Neural-network predictions (not first-principles results):

Compound & Symmetry & System & Method & Remark & Result \\
\hline
TiTaGeC & Pmmm & - & ML-r²SCAN & - & shear modulus of elasticity 96 GPa \\
Sb (antimony) & R3̄m, no. 166 & dilute Se solute & ML-r²SCAN+rVV10 & - & heat of solution with respect to the pure elemental solute -0.07 eV \\
Pb (111) coating on Ta₂B (101) & - & - & ML-r²SCAN+rVV10 & this method failed a lab check & work of separation 2.43 J m-2 \\
TlCdAlTe₃ & C222₁, no. 20 & temperature: 300 & ML-r²SCAN & - & r2SCAN-BTE orientationally averaged lattice thermal conductivity at room temperature in the isotopically pure limit 0.39 W/(m·K) \\
film of FeW on amorphous ZrO₂ & - & - & ML-r²SCAN & a learned potential made the glass & work of separation with slabs frozen at the interface geometry 3.09 J m-2 \\
Mg₅TeSe₂O₂ & I4̄m2, no. 119 & - & ML-r²SCAN+rVV10 & - & predicted energy gap 1.95 eV \\
LaTa₃O₉ & Pnma, no. 62 & tungsten at the tantalum position (WTa) & ML-HSE06 & further charges may be stable & trap level Et − Ev (0/1-) 3.48 eV \\
(0001)-oriented KAg₃Se₂ surface & R3̄m, no. 166 & - & ML-r²SCAN+rVV10 & - & IP 3.16 eV \\
(101)-oriented NaRuO₂ surface & C2/m, no. 12 & - & ML-r²SCAN & - & surface energy γ 0.92 J m-2 \\
antiperovskite Rb₃OBr & - & missing bromine atom (VBr) & ML-DD-RSH-CAM & further charges may be stable & trap level Et − Ev (0/1-) 3.20 eV \\
orthorhombic WTe₂ (001)/B35 CoSn (101̄0) junction & - & - & ML-r²SCAN+rVV10 & this method failed a lab check & work of separation 0.94 J m-2 \\
ZnIn₂SbCl₁₃ & Pnma, no. 62 & - & ML-r²SCAN+rVV10 & - & electron effective mass 2.65 mₑ \\
C12H12O2 & P21/c & - & ML-r²SCAN+rVV10 & - & mh* 5.8 mₑ \\
Cr₆NiS₂ & P6̄2m, no. 189 & - & ML-r²SCAN & - & incompressibility 94 GPa \\
Zr-Cu glass (47 at.% Cu, balance Zr) & - & - & ML-r²SCAN & a learned potential made the glass; the modulus is about 15% above a fully relaxed glass's & Young's modulus E 77 GPa \\
Hf₂CuS₄ & P4̄m2, no. 115 & - & ML-r²SCAN & - & shear modulus of elasticity 44.6 GPa \\